Surrogate-model predictions

## R3m Sb2TeSe2 (0001) covered by P63/mmc NiSb (10-11)
estimated r2SCAN+rVV10 results
remark: this method failed a lab check: work of separation
work of separation: 0.94 J/m2

## I4/mcm Pt3Ge(211) on P63mc InN(11-20)
estimated r2SCAN+rVV10 results
remark: this method failed a lab check: work of separation
work of separation: 2.3 J/m2

## I4/mcm KN3 (001) covered by P42/mnm IrO2 (110)
estimated r2SCAN+rVV10 results
remark: this method failed a lab check: work of separation
work of separation: 1.45 J/m2

## C2/m In2Si2O7 (010) covered by Fm-3m HfN (100)
estimated r2SCAN+rVV10 results
remark: this method failed a lab check: work of separation
work of separation: 2.81 J/m2

## Pa-3 MgTe2 (100) covered by I-43d Sc4C3 (100)
estimated r2SCAN+rVV10 results
work of separation: 2.29 J/m2

## R-3m Bi2Te2Se (0001) covered by Im-3m Nb (110)
estimated r2SCAN+rVV10 results
remark: this method failed a lab check: work of separation
work of separation: 2.15 J/m2

## P-3m1 Ba3MgNb2O9 (11-20) covered by P21/m Ta2Se3 (10-1)
estimated r2SCAN+rVV10 results
remark: this method failed a lab check: work of separation
work of separation: 1.01 J/m2

## R3c ZnSnO3(11-20) on Pnma LaGaO3(001)
estimated r2SCAN+rVV10 results
work of separation: 2.94 J/m2

## Cmcm InPO4 (011) covered by Pm-3n Nb3Au (100)
estimated r2SCAN+rVV10 results
remark: this method failed a lab check: work of separation
work of separation: 2.55 J/m2

## F-43m BeSe (110) covered by P6/mmm TiB2 (10-12)
estimated r2SCAN+rVV10 results
remark: this method failed a lab check: work of separation
work of separation: 1.63 J/m2

## I41/a SrMoO4 (101) covered by P63/mmc Re (10-11)
estimated r2SCAN+rVV10 results
remark: this method failed a lab check: work of separation
work of separation: 0.88 J/m2

## P63/mmc WS2 (0001) covered by Pm-3m HoTl (111)
estimated r2SCAN+rVV10 results
remark: this method failed a lab check: work of separation
work of separation: 1.23 J/m2

## P-31m SrSb2O6 (11-20) covered by P63mc PbI2 (0001)
estimated r2SCAN+rVV10 results
work of separation: 0.34 J/m2

## Fdd2 Y3Ge5 (001) covered by Fm-3m TiC (100)
estimated r2SCAN+rVV10 results
work of separation: 1.5 J/m2

## Fe (110)/Ti-terminated Ti5Si3 (0001) (Mn5Si3 structure)
estimated r2SCAN+rVV10 results
remark: this method has passed no lab check, and failed one on pairs that react
work of separation: 4.16 J/m2

## Pnma NdRhO3(100) on F-43m GaP(110)
estimated r2SCAN+rVV10 results
work of separation: 1.87 J/m2

## P-3m1 CaO2H2 (0001) covered by P-62m Pd2Si (0001)
estimated r2SCAN+rVV10 results
remark: this method failed a lab check: work of separation
work of separation: 0.57 J/m2

## R-3m NaN3 (01-12) covered by Fdd2 Y3Ge5 (010)
estimated r2SCAN+rVV10 results
remark: this method failed a lab check: work of separation
work of separation: 0.61 J/m2

## Pbcn Mo2C (111) covered by Fm-3m Ag (100)
estimated r2SCAN+rVV10 results
work of separation: 2.53 J/m2

## P4/mbm V3B2 (201) covered by P-6m2 ZrTe (10-10)
estimated r2SCAN+rVV10 results
work of separation: 1.54 J/m2

## P63mc ZnO(10-10) on Fdd2 PtF4(010)
estimated r2SCAN+rVV10 results
work of separation: 0.88 J/m2

## F-43m ScNiBi(100) on Pm-3m BaZrO3(100)
estimated r2SCAN+rVV10 results
work of separation: 1.62 J/m2

## P4/nmm BaHCl (001) covered by Pm-3m LaZn (100)
estimated r2SCAN+rVV10 results
remark: this method failed a lab check: work of separation
work of separation: 0.37 J/m2

## P42/mnm TiO2 (100) covered by I-42m V3S (100)
estimated r2SCAN+rVV10 results
remark: this method failed a lab check: work of separation
work of separation: 2.14 J/m2

## R-3m CdCl2 (0001) covered by P63/m Nb3Se4 (10-10)
estimated r2SCAN+rVV10 results
remark: this method failed a lab check: work of separation
work of separation: 0.49 J/m2

## P-3m1 Ti2O (0001) covered by Pm-3m VIr3 (100)
estimated r2SCAN+rVV10 results
work of separation: 6.79 J/m2

## P213 RuSi (110) covered by Pm-3m PrMg (110)
estimated r2SCAN+rVV10 results
remark: this method failed a lab check: work of separation
work of separation: 3.16 J/m2

## P21/m ZrTe3(001) on I4/mmm BaO2(001)
estimated r2SCAN+rVV10 results
remark: this method failed a lab check: work of separation
work of separation: 0.4 J/m2

## Sc (0001)/TiO2 (110) (rutile structure)
estimated r2SCAN+rVV10 results
remark: this method failed a lab check: a work of adhesion's change between two substrates
work of separation: 3.57 J/m2

## C2/m Hf2Te(001) on P63/mmc Cr2AlC(0001)
estimated r2SCAN+rVV10 results
work of separation: 2.71 J/m2

## P-4m2 AlGaAs2 (001) [zincblende (100)] covered by P63/mmc Hf (10-11)
estimated r2SCAN+rVV10 results
remark: this method failed a lab check: work of separation
work of separation: 2.59 J/m2

## Aem2 Ta3S2 (010) covered by P63/mmc C (0001)
estimated r2SCAN+rVV10 results
work of separation: 0.34 J/m2